Estimates for ideal, clean interfaces

{"compound": "Ca₂Pt₃O₈(0001) (R3̄m) on top of MgB₇(001) (Imma)", "method": "ML-predicted r2SCAN+rVV10", "work of separation per unit area [J/m²]": 1.71}
{"compound": "TaB₂(101̄1) (P6/mmm) on top of Ru(101̄0) (P6₃/mmc)", "method": "ML-predicted r2SCAN+rVV10", "work of separation per unit area [J/m²]": 4.83}
{"compound": "I4/mmm K2UO4(001) on Ima2 Ba2In2O5(100)", "method": "ML-predicted r2SCAN+rVV10", "work of separation per unit area [J/m²]": 0.87}
{"compound": "SrHg(100) (Pm3̄m) on top of GaP(110) (F4̄3m)", "method": "ML-predicted r2SCAN+rVV10", "remark": "this method failed a lab check: work of separation", "work of separation per unit area [J/m²]": 1.43}
{"compound": "Fm-3m ScSe(100) on Im-3m Na(110)", "method": "ML-predicted r2SCAN+rVV10", "work of separation per unit area [J/m²]": 0.49}
{"compound": "Fm-3m ZrC(100) on R-3 ZnPdF6(01-12)", "method": "ML-predicted r2SCAN+rVV10", "remark": "this method failed a lab check: work of separation", "work of separation per unit area [J/m²]": 2.89}
{"compound": "NiTiO₃(0001) (R3̄) on top of SrMg₂Bi₂(0001) (P3̄m1)", "method": "ML-predicted r2SCAN+rVV10", "work of separation per unit area [J/m²]": 1.98}
{"compound": "P21/c LaTaO4(001) on P63mc AlN(11-20)", "method": "ML-predicted r2SCAN+rVV10", "work of separation per unit area [J/m²]": 1.46}
{"compound": "TaB(010) (Cmcm) on top of Ru₇B₃(101̄0) (P6₃mc)", "method": "ML-predicted r2SCAN+rVV10", "work of separation per unit area [J/m²]": 5.43}
{"compound": "Co₂FeAl(110) (Fm3̄m) on top of BaTiO₃(010) (Amm2)", "method": "ML-predicted r2SCAN+rVV10", "remark": "this method failed a lab check: work of separation", "work of separation per unit area [J/m²]": 1.35}
{"compound": "Cu₃Ge(001) (Pmmn) on top of TaN(100) (Fm3̄m)", "method": "ML-predicted r2SCAN+rVV10", "work of separation per unit area [J/m²]": 2}
{"compound": "NbAs(001) (I4₁md) on top of TiB(210) (Pnma)", "method": "ML-predicted r2SCAN+rVV10", "work of separation per unit area [J/m²]": 4.31}
{"compound": "FeAl₆(001) (Cmcm) on top of Ti₃Se₄(101̄0) (P6₃/m)", "method": "ML-predicted r2SCAN+rVV10", "work of separation per unit area [J/m²]": 1.53}
{"compound": "Pm-3m TmIn3(110) on C2/c SrGa4O7(001)", "method": "ML-predicted r2SCAN+rVV10", "remark": "this method failed a lab check: work of separation", "work of separation per unit area [J/m²]": 2.08}
{"compound": "FePd(001) (P4/mmm) on top of MoO₂(010) (P2₁/c)", "method": "ML-predicted r2SCAN+rVV10", "work of separation per unit area [J/m²]": 3.41}
{"compound": "Pm-3m HoHg(100) on Cmcm HfTe5(010)", "method": "ML-predicted r2SCAN+rVV10", "work of separation per unit area [J/m²]": 2.34}
{"compound": "Co₂AlSi₂(0001) (P3̄m1) on top of NiB(010) (Cmcm)", "method": "ML-predicted r2SCAN+rVV10", "work of separation per unit area [J/m²]": 2.7}
{"compound": "Cs₂O(0001) (R3̄m) on top of SiO₂(110) (I4̄2d)", "method": "ML-predicted r2SCAN+rVV10", "work of separation per unit area [J/m²]": 0.53}
{"compound": "Pm-3m CuAu3(111) on R-3m Bi(01-12)", "method": "ML-predicted r2SCAN+rVV10", "work of separation per unit area [J/m²]": 1.31}
{"compound": "P63/mmc Ru(0001) on Fm-3m ThSe(100)", "method": "ML-predicted r2SCAN+rVV10", "work of separation per unit area [J/m²]": 2.73}
{"compound": "Nb₃Ge(100) (Pm3̄n) on top of BaGeF₆(011̄2) (R3̄m)", "method": "ML-predicted r2SCAN+rVV10", "remark": "this method failed a lab check: work of separation", "work of separation per unit area [J/m²]": 1.13}
{"compound": "I-4 Cu2ZnSnS4(100) on Cmcm InPO4(011)", "method": "ML-predicted r2SCAN+rVV10", "work of separation per unit area [J/m²]": 1.13}
{"compound": "Co₂FeAl(100) (Fm3̄m) on top of ScAl₃(110) (Pm3̄m)", "method": "ML-predicted r2SCAN+rVV10", "work of separation per unit area [J/m²]": 4.14}
{"compound": "TaS₂(0001) (P6₃/mmc) on top of Zr(101̄1) (P6₃/mmc)", "method": "ML-predicted r2SCAN+rVV10", "work of separation per unit area [J/m²]": 4}